Machine-learning estimates for possibly hypothetical materials (not calculations):

orthorhombic Ba$_2$ZnAs$_2$(010) with a Heusler Co$_2$MnSn(111) overlayer
functional: ML-r2SCAN+rVV10 with HSE06 band edges
remark: this method failed a lab check
n-type SBH: 0.22 eV

I4/mmm Mn2Au(001) on I-4 InPS4(100)
functional: ML-r2SCAN+rVV10 with HSE06 band edges
remark: this method failed a lab check
n-type SBH: 1.89 eV

rock-salt MgO(100) with a cubic LaPt$_2$(111) overlayer
functional: ML-r2SCAN+rVV10 with HSE06 band edges
remark: this method failed a lab check
n-type SBH: 2.66 eV

hexagonal YCuO$_2$(10$\bar{1}$0) with a L12 NbIr$_3$(100) overlayer, fit 2
functional: ML-r2SCAN+rVV10 with HSE06 band edges
remark: this method failed a lab check
n-type SBH: 1.94 eV

orthorhombic SiSe$_2$(100) with a tetragonal TiAlN$_2$(001) [rock salt (100)] overlayer, fit 2
functional: ML-r2SCAN+rVV10 with HSE06 band edges
remark: this method failed a lab check
n-type SBH: 0.43 eV

zircon-type GdVO$_4$(100) with a rock-salt TbAs(100) overlayer
functional: ML-r2SCAN+rVV10 with HSE06 band edges
remark: this method failed a lab check; 4f levels left out
n-type SBH: 0.39 eV

P42/mnm RuO2(100) on Cmcm La3TaO7(001)
functional: ML-r2SCAN+rVV10 with HSE06 band edges
remark: this method failed a lab check
n-type SBH: 3.30 eV

Cmcm TiSi2(010) on R-3 MgTiO3(0001)
functional: ML-r2SCAN+rVV10 with HSE06 band edges
remark: this method failed a lab check
n-type SBH: 0.64 eV

tetragonal AgGaS$_2$(110) with a trigonal Ta$_2$C(01$\bar{1}$1) overlayer
functional: ML-r2SCAN+rVV10 with HSE06 band edges
remark: this method failed a lab check
n-type SBH: 0.39 eV

P-3m1 Ti2O(10-10) on F-43m CuI(100), fit 2
functional: ML-r2SCAN+rVV10 with HSE06 band edges
remark: this method failed a lab check
n-type SBH: 1.48 eV

P63/mmc La(0001) on P-3m1 MgO2H2(0001)
functional: ML-r2SCAN+rVV10 with HSE06 band edges
remark: this method failed a lab check
n-type SBH: 1.66 eV

trigonal La$_2$O$_2$S(01$\bar{1}$1) with a tetragonal MoO$_2$(001) overlayer
functional: ML-r2SCAN+rVV10 with HSE06 band edges
remark: this method failed a lab check
n-type SBH: 1.71 eV